Surrogate-model predictions

{"compound": "anatase titanium dioxide", "system": "complex formed by Ca incorporated on the Ti sublattice and the Fe interstitial", "method": "estimated DFT-HSE06", "remark": "shallow levels aren't counted", "ε(+1/0) − Ev [eV]": 1.86}
{"compound": "c-silicon", "system": "complex formed by substitutional Se and the Cu interstitial", "method": "ML-predicted DFT-HSE06", "remark": "shallow levels aren't counted", "ε(+1/0) − Ev [eV]": 0.89}
{"compound": "monoclinic hafnium oxide", "system": "complex formed by N incorporated on the O sublattice and the Hf vacancy", "method": "ML-predicted DFT-HSE06", "remark": "shallow levels aren't counted", "ε(-3/-5) − Ev [eV]": 3.26}
{"compound": "zinc-blende GaAs", "space_group": "F-43m", "system": "As on Ga's site next to Mo on Ga's site", "method": "surrogate DFT-HSE06", "remark": "shallow levels aren't counted", "acceptor ionization energy (0/-1) [eV]": 1.18}
{"compound": "cubic indium oxide", "system": "complex formed by Ge incorporated on the In sublattice and S incorporated on the O sublattice", "method": "ML-predicted DFT-HSE06", "remark": "shallow levels aren't counted", "ε(+3/+1) − Ev [eV]": 1.32}
{"compound": "4H-silicon carbide", "system": "complex formed by O incorporated on the C sublattice and the K interstitial", "method": "estimated DFT-HSE06", "remark": "shallow levels aren't counted", "ε(+1/-1) − Ev [eV]": 3.13}
{"compound": "α-quartz SiO2", "space_group": "P3221", "system": "K on Si's site next to interstitial O", "method": "ML-DFT-HSE06", "remark": "shallow levels aren't counted", "ε(+2/+1) − Ev [eV]": 0.68}
{"compound": "zircon-type ZrSiO4", "system": "complex formed by Cu incorporated on the Si sublattice and Hf incorporated on the Si sublattice", "method": "estimated DFT-HSE06", "remark": "shallow levels aren't counted", "ε(-2/-3) − Ev [eV]": 3.83}
{"compound": "A-type lanthanum oxide", "system": "complex formed by F incorporated on the O sublattice and Nb incorporated on the La sublattice", "method": "surrogate DFT-HSE06", "remark": "shallow levels aren't counted", "ε(-1/-2) − Ev [eV]": 4.99}
{"compound": "β-silicon nitride", "system": "complex formed by Al incorporated on the Si sublattice and Zr incorporated on the Si sublattice", "method": "estimated DFT-HSE06", "remark": "shallow levels aren't counted", "acceptor ionization energy (0/-1) [eV]": 0.69}
{"compound": "2H-tungsten disulfide", "space_group": "P63/mmc", "system": "complex formed by Mg incorporated on the W sublattice and Mo incorporated on the W sublattice", "method": "ML-DFT-HSE06", "remark": "shallow levels aren't counted", "ε(-2/-3) − Ev [eV]": 1.03}
{"compound": "rutile SnO2", "space_group": "P42/mnm", "system": "Be on Sn's site next to Si on O's site", "method": "ML-DFT-HSE06", "remark": "shallow levels aren't counted", "ε(+5/+4) − Ev [eV]": 0.37}